Surrogate-model predictions

| crystal | symmetry | system | method | remark | result |
|---|---|---|---|---|---|
| h-BN | P63/mmc | antisite N on the B sublattice complexed with the Li interstitial | estimated HSE06 hybrid DFT | - | complex binding energy (positive means attraction) for neutral defects 2.69 eV |
| 4H-SiC | - | As dopant on a C site complexed with the Cu interstitial | estimated HSE06 hybrid DFT | - | complex binding energy (positive means attraction) for Fermi energy at the valence band edge -0.32 eV |
| β-Si3N4 | - | diffusion of interstitial Ta, q=+3 | ML-predicted HSE06 hybrid DFT | - | migration barrier 1.09 eV |
| Si | - | substitutional Bi complexed with the Mn interstitial | ML-HSE06 hybrid DFT | - | complex binding energy (positive means attraction) for Bi_Si^+1 + Mn_i^0 -> (Bi_Si–Mn_i)^+1 0.17 eV |
| MgO | Fm-3m | F on O's site next to a vacancy of O | ML-predicted HSE06 hybrid DFT | shallow levels aren't counted | charge-state transition level (+2/+3) referenced to the VBM 2.22 eV |
| AlN | - | Fe dopant on an Al site complexed with an Al vacancy defect | estimated HSE06 hybrid DFT | - | complex binding energy (positive means attraction) for Fe_Al^0 + Vac_Al^0 -> (Fe_Al–Vac_Al)^0 0.27 eV |
| rutile SnO2 | P42/mnm | Cd on Sn's site next to Y on Sn's site | surrogate HSE06 hybrid DFT | shallow levels aren't counted | charge-state transition level (-1/0) under the CBM 1.83 eV |
| C-type Y2O3 | - | Al dopant on an Y site complexed with a Be dopant on an Y site | estimated HSE06 hybrid DFT | - | complex binding energy (positive means attraction) for Al_Y^0 + Be_Y^0 -> (Al_Y–Be_Y)^0 0.64 eV |
| rutile GeO2 | - | diffusion of interstitial In, q=+1 | ML-HSE06 hybrid DFT | - | migration barrier 0.61 eV |
| C | Fd-3m | In on C's site next to S on C's site | estimated HSE06 hybrid DFT | shallow levels aren't counted | charge-state transition level (0/+1) referenced to the VBM 3.89 eV |
| GaN | P63mc | Se migration by the interstitial mechanism, wurtzite, charge +4 | ML-estimated HSE06 hybrid DFT | - | migration barrier 1.63 eV |
| monoclinic ZrO2 | P21/c | C on Zr's site next to Sr on Zr's site | ML-HSE06 hybrid DFT | - | complex binding energy (positive means attraction) for C_Zr^0 + Sr_Zr^0 -> (C_Zr–Sr_Zr)^0 1.91 eV |
| α-Al2O3 | - | Cu interstitial complexed with the N interstitial | surrogate HSE06 hybrid DFT | shallow levels aren't counted | charge-state transition level (+1/+2) referenced to the VBM 2.56 eV |
| monoclinic HfO2 | P21/c | vacancy of Hf next to interstitial Cu | ML-HSE06 hybrid DFT | shallow levels aren't counted | charge-state transition level (-2/-1) referenced to the VBM 1.9 eV |
| alpha-CaF2 | - | As dopant on a Ca site complexed with a F vacancy defect | ML-HSE06 hybrid DFT | - | complex binding energy (positive means attraction) for As_Ca^-2 + Vac_F^0 -> (As_Ca–Vac_F)^-2 2.53 eV |
| diamond-cubic Ge | Fd-3m | Ba on Ge's site next to Zn on Ge's site | estimated HSE06 hybrid DFT | - | complex binding energy (positive means attraction) for neutral defects 1.92 eV |
| ZrHfO4 | Pc | Mg dopant on a Zr site complexed with a Na dopant on a Zr site, alloy with ordered site occupancy | ML-predicted HSE06 hybrid DFT | - | complex binding energy (positive means attraction) for Mg_Zr^+1 + Na_Zr^0 -> (Mg_Zr–Na_Zr)^+1 1.34 eV |
| bixbyite In2O3 | Ia-3 | B dopant on an In site complexed with a B dopant on an In site | ML-predicted HSE06 hybrid DFT | shallow levels aren't counted | charge-state transition level (0/+1) referenced to the VBM 1.05 eV |
| α-quartz SiO2 | - | As dopant on a Si site complexed with a K dopant on a Si site | surrogate HSE06 hybrid DFT | - | complex binding energy (positive means attraction) for As_Si^+1 + K_Si^-2 -> (As_Si–K_Si)^-1 2.56 eV |
| rutile TiO2 | - | diffusion of interstitial Ru, q=+3 | ML-estimated HSE06 hybrid DFT | - | migration barrier 1.86 eV |
| 2H-MoS2 | P63/mmc | Sn dopant on a Mo site complexed with the O interstitial | ML-HSE06 hybrid DFT | - | complex binding energy (positive means attraction) for Sn_Mo^0 + O_i^0 -> (Sn_Mo–O_i)^0 0.05 eV |
| GaAs | - | C dopant on an As site complexed with a F dopant on an As site | ML-estimated HSE06 hybrid DFT | shallow levels aren't counted | charge-state transition level (0/+1) referenced to the VBM 0.96 eV |
| hexagonal La2O3 | - | diffusion of interstitial Bi, q=+3 | ML-estimated r2SCAN meta-GGA | - | migration barrier 1.33 eV |
| zinc-blende SiGe | F-43m | Bi dopant on a Ge site complexed with a Pt dopant on a Si site, alloy with ordered site occupancy | surrogate HSE06 hybrid DFT | - | complex binding energy (positive means attraction) for neutral defects 1.09 eV |
| TiN | Fm-3m | P migration by the vacancy mechanism, rock-salt, on Ti's site, paired with a vacancy of Ti | estimated r2SCAN meta-GGA | - | migration barrier 3.64 eV |
| rhombohedral YOF | - | diffusion of interstitial Cd, q=+2 | surrogate r2SCAN meta-GGA | - | migration barrier 1.65 eV |
| beta-Ga2O3 | C2/m | La on Ga's site next to Zn on Ga's site | ML-estimated HSE06 hybrid DFT | - | complex binding energy (positive means attraction) for La_Ga^0 + Zn_Ga^+1 -> (La_Ga–Zn_Ga)^+1 0.35 eV |
| ZnO | - | As dopant on a Zn site complexed with a Si dopant on a Zn site | surrogate HSE06 hybrid DFT | - | complex binding energy (positive means attraction) for As_Zn^+1 + Si_Zn^+2 -> (As_Zn–Si_Zn)^+3 -0.82 eV |
| zinc-blende CdTe | F-43m | C on Te's site next to Ti on Cd's site | ML-predicted HSE06 hybrid DFT | shallow levels aren't counted | charge-state transition level (-2/-1) under the CBM 0.04 eV |
| wurtzite BeO | - | Sr dopant on a Be site complexed with the Ni interstitial | surrogate HSE06 hybrid DFT | - | complex binding energy (positive means attraction) for Sr_Be^-2 + Ni_i^-2 -> (Sr_Be–Ni_i)^-4 0.24 eV |
| 2H-WSe2 | P63/mmc | N on Se's site next to Na on W's site | ML-estimated HSE06 hybrid DFT | - | complex binding energy (positive means attraction) for Fermi energy at the conduction band edge -0.63 eV |
| NiSi | Pnma | Ca migration by the vacancy mechanism, orthorhombic, on Si's site, paired with a vacancy of Si | estimated r2SCAN meta-GGA | - | migration barrier 2.04 eV |